| formula | functional | remark | Schottky barrier to the conduction band [eV] |
|---|---|---|---|
| monolayer WSi2N4 on TaS2 | ML-r²SCAN+rVV10 with HSE06 band edges | this method failed a lab check | 2.4 |